Machine-learning estimates, not calculations

With ML-r2SCAN+rVV10, we obtain for the SmRh(110) (Pm3̄m)/CrO₂(100) (P4₂/mnm) interface a work of separation per unit area of 3.1 J/m2.

Calculations on I-42d CuBS2(101) on Pbcn Rh2O3(001) with ML-r2SCAN+rVV10 yield a work of separation per unit area of 1.54 J/m2.

With ML-r2SCAN+rVV10, we obtain for P213 PdGa(100) on Pnma BaH2(001) (remark: this method failed a lab check: work of separation) a work of separation per unit area of 1.1 J/m2.

With ML-r2SCAN+rVV10, we obtain for the Nb₃Sn(110) (Pm3̄n)/GaN(110) (F4̄3m) interface (remark: this method failed a lab check: work of separation) a work of separation per unit area of 3.62 J/m2.

With ML-r2SCAN+rVV10, we obtain for the TiO(201̄) (C2/m)/TmMg(110) (Pm3̄m) interface a work of separation per unit area of 2.29 J/m2.

With ML-r2SCAN+rVV10, we obtain for I4/mcm CuAl2(101) on P63/mmc Be(10-10) a work of separation per unit area of 2.64 J/m2.

Calculations on the WTe₂(001) (Pmn2₁)/Cr₃Si(110) (Pm3̄n) interface with ML-r2SCAN+rVV10 yield a work of separation per unit area of 2.1 J/m2.

With ML-r2SCAN+rVV10, we obtain for P4/nmm CuMnAs(100) on P63/mmc Mg(0001) a work of separation per unit area of 1.69 J/m2.

Calculations on the SrPd₅(112̄1) (P6/mmm)/MoP(101̄1) (P6̄m2) interface with ML-r2SCAN+rVV10 yield a work of separation per unit area of 3.14 J/m2.

Calculations on the TmAu(110) (Pm3̄m)/Ge(111) (Fd3̄m) interface with ML-r2SCAN+rVV10 (remark: this method failed a lab check: work of separation) yield a work of separation per unit area of 2.35 J/m2.

With ML-r2SCAN+rVV10, we obtain for the LuS(100) (Fm3̄m)/Nb₃Au(100) (Pm3̄n) interface a work of separation per unit area of 2.54 J/m2.

With ML-r2SCAN+rVV10, we obtain for the Al₄C₃(0001) (R3̄m)/CaF₂(111) (Fm3̄m) interface a work of separation per unit area of 0.42 J/m2.

Calculations on P63/mmc Hf(10-10) on P4/mmm FePt(101) with ML-r2SCAN+rVV10 yield a work of separation per unit area of 4.37 J/m2.

With ML-r2SCAN+rVV10, we obtain for Fm-3m YH2(111) on Fm-3m LuS(100) a work of separation per unit area of 0.95 J/m2.

Calculations on the AcH₂(110) (Fm3̄m)/InGaP₂(112) (P4̄m2) [zincblende (110)] interface with ML-r2SCAN+rVV10 (remark: this method failed a lab check: work of separation) yield a work of separation per unit area of 1.62 J/m2.

Calculations on the NbN(101̄2) (P6̄m2)/Ta₂B(101) (I4/mcm) interface with ML-r2SCAN+rVV10 yield a work of separation per unit area of 5.03 J/m2.

Calculations on the MgB₂(101̄1) (P6/mmm)/Y₅Si₃(101̄0) (P6₃/mcm) interface with ML-r2SCAN+rVV10 yield a work of separation per unit area of 2.99 J/m2.

With ML-r2SCAN+rVV10, we obtain for I4/mmm TiGa3(101) on P63/mmc BaNiO3(10-10) (remark: this method failed a lab check: work of separation) a work of separation per unit area of 2.16 J/m2.

Calculations on the Mo(110) (Im3̄m)/ZrC(100) (Fm3̄m) interface with ML-r2SCAN+rVV10 yield a work of separation per unit area of 3.51 J/m2.

With ML-r2SCAN+rVV10, we obtain for P63/mmc Tc(10-10) on Cmcm TiSi2(001) a work of separation per unit area of 4.57 J/m2.

With ML-r2SCAN+rVV10, we obtain for the Y₂C(0001) (R3̄m)/MgAu(110) (Pm3̄m) interface a work of separation per unit area of 2.24 J/m2.

Calculations on the Yb₃Si₅(101̄1) (P6̄2m)/BaAgSb(101̄0) (P6₃/mmc) interface with ML-r2SCAN+rVV10 (remark: this method failed a lab check: work of separation) yield a work of separation per unit area of 0.98 J/m2.

Calculations on Rh(111) on SrVO3(110) (cubic perovskite structure) with ML-r2SCAN+rVV10 (remark: this method has passed no lab check, and failed one on pairs that react) yield an interface separation energy of 1.42 J/m2.

Calculations on the SrCaSi(001) (Pnma)/AgScSe₂(101̄4) (P3̄m1) interface with ML-r2SCAN+rVV10 yield a work of separation per unit area of 1.45 J/m2.

Calculations on Y(0001)/BaO-terminated BaSnO₃(001) with ML-r2SCAN+rVV10 (remark: this method failed a lab check: a work of adhesion's change between two substrates) yield an interface separation energy of 1.32 J/m2.

With ML-r2SCAN+rVV10, we obtain for Pna21 BiInO3(010) on P4/nmm LaOF(001) a work of separation per unit area of 1.28 J/m2.

With ML-r2SCAN+rVV10, we obtain for Zr(0001)/TiB(210) (remark: this method has passed no lab check, and failed one on pairs that react) an interface separation energy of 3.82 J/m2.

Calculations on the Ni₂Si(101) (Pnma)/Ta₂B(101) (I4/mcm) interface with ML-r2SCAN+rVV10 yield a work of separation per unit area of 4.63 J/m2.

Calculations on the IrO₂(100) (P4₂/mnm)/HgCdTe₂(100) (P4̄m2) [zincblende (110)] interface with ML-r2SCAN+rVV10 (remark: this method failed a lab check: work of separation) yield a work of separation per unit area of 1.25 J/m2.

With ML-r2SCAN+rVV10, we obtain for the Au(100) (Fm3̄m)/V₆Si₅(010) (Ibam) interface a work of separation per unit area of 3.18 J/m2.

Calculations on Pnnm CuSe2(001) on I4/mmm Pt2Si(101) with ML-r2SCAN+rVV10 yield a work of separation per unit area of 1.39 J/m2.

With ML-r2SCAN+rVV10, we obtain for the SnTe(110) (Fm3̄m)/SnS₂(0001) (P3̄m1) interface a work of separation per unit area of 0.3 J/m2.